Estimates, from a fitted model

For each compound: ML-estimated energy gap [electron-volts]; ML-estimated bulk modulus [gigapascals]; ML-estimated rigidity modulus [gigapascals]; ML-estimated thermal conductivity [W/(m K)]
Sr0.2Ba0.8CO3 = 6.2 53 24.7 1.4
Sn1 Te4 Tl2 Zn1 = 0.68 21.5 12.4 0.51
Sr8.007Si0.3Ge1.743Bi7.949Se24 = 0.77 40.4 19.6 0.44
Cu0.3Ag0.7In5S8 (copper silver indium sulfide) = 1.5 66 22.3 2.5
Mn0.92Sc0.08H4N2 = 3.5 32.3 17.9 3.8
Pb1 Sb6 Te10 = 0.27 37.8 19.2 1.0
CsLaCdSe3 (cesium lanthanum cadmium selenide) (Cmcm, no. 63) = 2.7 21.6 12.5 0.76
Ag3 Na1 O6 Os2 = 0.77 117 33.3 2.1
Ga0.66In0.34As0.35P0.65 = 1.8 77 42.5 7.4
FePb6ClO7 = 2.2 42.1 19.5 1.0
Er0.3Tm0.7VO4 (erbium thulium vanadium oxide) = 3.6 138 54 6.0
P1 S1 Se1 = 2.6 13.7 8.8 2.6
Al2FeS2.7Se1.3 = 1.9 45.7 23.9 2.6
La1 Mg1 O1 P1 = 2.1 82 49.9 4.0
SrHf8O16 (strontium hafnium oxide) (C2/c, no. 15) = 5.7 190 93 3.2
PbSe0.98S0.02 = 0.23 52 26.2 1.6
MnTe0.5S0.5 = 2.2 45.7 18.8 2.2
Sn0.97Al0.03O2 = 3.9 212 101 62
Sr2AgSi3 (strontium silver silicide) = 0.36 62 40.9 2.0
SmGa0.2In2.8S6 (samarium gallium indium sulfide) = 1.4 68 28.5 0.9
Cl2 Gd2 Si1 = 0.34 34.8 20.6 2.2
Zr2Zn3S7 = 1.8 55 26.0 1.6
O3 P1 Pb1 = 4.3 54 26.0 1.5
Bi2 Ge1 S5 = 1.4 35.4 20.2 0.8
NaAlSnTe4 (sodium aluminum tin telluride) = 1.2 16.6 8.3 0.8
Cs2PtS3 (cesium platinum sulfide) = 1.8 20.6 9.7 1.1
Sc2Mn0.71Zn0.29Se4 = 1.6 68 25.2 2.1
Rb2 S5 Te2 = 2.0 15.4 8.8 0.8
Ag1 Ga2 Ge1 Na1 S6 (Cc, no. 9) = 3.0 37.7 16.9 0.71
LiMgH3 (lithium magnesium hydride) = 4.9 41.0 37.1 6.5
As4 Cd1 Ga2 Si1 = 1.5 75 38.8 4.9
Ge1.6Si0.4H2O3 = 5.1 20.8 14.3 1.8